formula; space group; functional; ε(0)
trigonal iron chromium oxide (Fe2Cr4O9); P-3c1; ML-r2SCAN+U and HSE06; 14.0
orthorhombic Cs6Rb3Sr2CaBi5; Ibam; ML-r2SCAN meta-GGA; 13.2
KCoSiCO3F4; P21/c; ML-r2SCAN+U and HSE06; 5.26
rhombohedral KSb(AsO4)2; R-3; ML-r2SCAN meta-GGA; 8.1
trigonal Rb2SnAs2O6; P-3m1; ML-r2SCAN and r2SCAN+rVV10; 8.2
triclinic SrMgPF; P-1; ML-r2SCAN meta-GGA; 11.8
rhombohedral Fr12NiH28Ru3; R-3; ML-r2SCAN meta-GGA; 9.4
triclinic Ac6La2AlGa3Ag4S20; P-1; ML-r2SCAN+U and HSE06; 17.2
orthorhombic europium iron oxide (Eu3FeO6); Cmc21; ML-r2SCAN+U, with PBEsol+U's ε∞; 16.3
double perovskite Sr2NiMoO6; I4/m; ML-PBEsol+U; 22.6
monoclinic barium indium arsenide (BaIn2As2); P2/m; ML-r2SCAN and r2SCAN+rVV10; 19.3
monoclinic Cu2CaSiO5; C2/m; ML-r2SCAN+U, with HSE06's ε∞; 8.9
rhombohedral manganese zirconium oxide (MnZrO3); R3c; ML-r2SCAN+U, with HSE06's ε∞; 22.5
MnRh2S4; Pc; ML-r2SCAN and HSE06; 16.6
monoclinic Zn3SeS2; Cc; ML-r2SCAN and r2SCAN+rVV10; 8.8
trigonal yttrium copper scandium oxide (YCu2ScO4); P-3m1; ML-r2SCAN meta-GGA; 12.1
Zn3Ga2Se6; R3; ML-r2SCANh; 9.3
rhombohedral strontium nickel oxide (SrNiO3); R-3m; ML-PBEsol+U; 28.0
ZnCd2Sb2Te8; P21/c; ML-r2SCAN meta-GGA; 17.5
triclinic Cs4Ba5Ag2Sb3P; P-1; ML-r2SCAN meta-GGA; 16.1
trigonal Be7Cd7GaTeS14; P31; ML-r2SCAN meta-GGA; 9.7
kesterite Cu2ZnSiSe4; -; ML-r2SCANh; 9.5
monoclinic sodium zirconium antimonide (Na11ZrSb5); Cm; ML-r2SCAN meta-GGA; 14.0
triclinic copper mercury aluminum oxide (CuHg3AlO5); P-1; ML-r2SCAN+rVV10 and HSE06; 8.8